These calculated values have been blurred a little, so none is exact.

In the approximate HSE06 description of a complex of Ca replacing Al and Li replacing Al in wurtzite aluminium nitride (remark: the host may rearrange around Ca_Al–Li_Al(+1)), the (+1/0) level relative to the valence band maximum is about 0.35 eV.
Checked the approximate PBE0 (+1/0) level relative to the valence band maximum for a complex of N replacing O and Cu in an interstitial position in α-quartz silicon(IV) oxide and got about 3.2 eV.
If you need the (-1/-2) level relative to the valence band maximum for Mg on Hf's site next to a vacancy of O in HfZrO4 (Pc, an ordered alloy), approximate r²SCAN gives 3.8 eV.
Property: (+1/0) level relative to the valence band maximum; system: a complex of Al replacing Si and C replacing N in beta-trisilicon tetranitride (P63/m, hexagonal); approximate r²SCAN value: -0.15 eV.
With the approximate r²SCAN functional, the (-1/-2) level relative to the valence band maximum for a complex of a Si vacancy and F in an interstitial position in zinc-blende GeSi (F-43m, cubic, ordered alloy) (remark: v_Si–F_i(-1) can rearrange into a lower defect; v_Si–F_i(-2) can rearrange into a lower defect) works out to 0.51 eV.
Question: For a complex of Sc replacing Hf and W replacing Hf in HfZrO4 (hafnium zirconate) (Pc, monoclinic, ordered alloy) (remark: some electrons of Sc_Hf–W_Hf(-4) may be the host's own; some electrons of Sc_Hf–W_Hf(-5) may be the host's own), what is the (-4/-5) level relative to the valence band maximum in approximate HSE06? Answer: 5.37 eV.
Estimated (+5/+3) level relative to the valence band maximum for Al on Zr's site next to C on O's site in HfZrO4 (Pc, an ordered alloy) (remark: the host may rearrange around Al_Zr–C_O(+5); Al_Zr–C_O(+5) may not be converged) (approximate r²SCAN): 1.4 eV.
The table lists the approximate HSE06 (+4/+3) level relative to the valence band maximum for a complex of N replacing O and N replacing O in polar orthorhombic hafnium(IV) oxide (Pca21, orthorhombic) (remark: N_O–N_O(+4) may not be converged) as 1.6 eV.
According to approximate HSE06, the (0/-1) level relative to the valence band maximum for a complex of a substitutional P impurity and a substitutional P impurity in diamond (carbon) (remark: P_C–P_C(0) has rearranged away from the named sites; the host may rearrange around P_C–P_C(0); P_C–P_C(-1) has rearranged away from the named sites; the host may rearrange around P_C–P_C(-1)) equals about 3.95 eV.
Next is a complex of N replacing O and an O vacancy in rutile tin(IV) oxide (remark: at or just beyond a band edge in HSE06), where approximate r²SCAN puts the (+1/-1) level relative to the valence band maximum at about 2.28 eV.
Going by approximate r²SCAN, the (+1/0) level relative to the valence band maximum for a complex of Zn replacing Cu and an O vacancy in Cu2O (red copper oxide) (Pn-3m, cubic) should be about 0.62 eV.
The (+2/+1) level relative to the valence band maximum that approximate HSE06 assigns to interstitial C next to interstitial C in 4H-SiC (P63mc) is about 0.41 eV.
For the (+1/0) level relative to the valence band maximum of C on N's site next to Ti on Si's site in beta-Si3N4 (P63/m), approximate PBE0 yields 1.21 eV.
Applied to Si on Al's site next to Zr on Al's site in alpha-Al2O3 (R-3c) (remark: some electrons of Si_Al–Zr_Al(-3) may be the host's own; some electrons of Si_Al–Zr_Al(-4) may be the host's own), approximate PBE0 gives the (-3/-4) level relative to the valence band maximum as 8.12 eV.
The approximate PBE0 value of the (0/-2) level relative to the valence band maximum for a complex of Ge replacing Al and Si replacing Al in 2H-aluminium nitride is 5.71 eV.
Checked the approximate HSE06 (-5/-7) level relative to the valence band maximum for a complex of C replacing O and Ta replacing Hf in HfO2 (hafnium(IV) oxide) (Pca21, orthorhombic) (remark: some electrons of C_O–Ta_Hf(-5) may be the host's own; C_O–Ta_Hf(-5) may not be converged; some electrons of C_O–Ta_Hf(-7) may be the host's own; C_O–Ta_Hf(-7) may not be converged) and got 6.18 eV.
